Estimates, from a fitted model

Columns: ML-estimated Debye temperature [K]; ML-estimated thermal conductivity [W/(cm K)]; ML-estimated Young's modulus [GPa]; ML-estimated formation enthalpy [eV/atom]; ML-estimated average atomic volume [Å³/atom]
SiSbAu: 219 0.043 82 -0.07 23
KFe1.78Co0.22P2: 343 0.053 87 -0.58 18.4
Nb0.74V0.26: 283 0.26 99 -0.02 17.1
Mg3Fe2Ir3O12: 440 0.059 180 -1.77 10.6
Li0.2Ni0.8O: 589 0.14 209 -1.43 8.9
Mn2.98Ni0.02In: 295 0.053 117 -0.04 15.8
CeNaBi2: 154 0.076 50.0 -0.80 31
Mg6Nb3Cr: 353 0.045 106 0.03 19.4
LuFe2P2: 385 0.13 214 -0.95 13.8
LaNi1.9Co0.1B2C: 488 0.27 189 -0.47 11.8
YbInAgHg: 171 0.28 67 -0.42 23
TlGa2Cu4Se2S4: 261 0.010 70 -0.53 20
Eu2Y2Co15Ge14: 395 0.13 200 -0.45 14.7
WIr2B2: 266 0.15 250 -0.29 11.1
SrCu2Sb0.14As1.86: 246 0.13 75 -0.59 19.2
MgY2O4: 535 0.052 182 -3.66 13.4
TiNb2Ni: 330 0.14 157 -0.19 15.8
Lu3Rh: 154 0.029 53 -0.58 24
YCuNi2: 332 0.28 133 -0.35 15.1
LiPt2Ge: 217 0.32 104 -0.63 13.7
Dy2Ni0.57Mn0.43: 186 0.010 55 -0.21 25
Cr0.96C0.04 (Im-3m): 623 0.20 297 0.05 11.6
MnScNi2: 343 0.29 123 -0.36 14.0
Cd6Co3Sb7: 219 0.08 82 -0.12 23
Au0.5Pd0.5Te2: 185 0.016 62 -0.18 26
SrFe2Si2: 384 0.047 141 -0.37 17.3
LuCu4Pt: 272 0.33 145 -0.38 14.3
SrCu2As1.81Sb0.19 (I4/mmm): 239 0.13 72 -0.58 19.3
SrTiAg2Se4: 170 0.0051 37.9 -1.03 25
Ba2CuMoO6: 360 0.023 147 -2.43 13.3
DyGe2Ru2: 295 0.21 156 -0.68 17.4
Fe3GeRu: 361 0.14 193 -0.13 12.6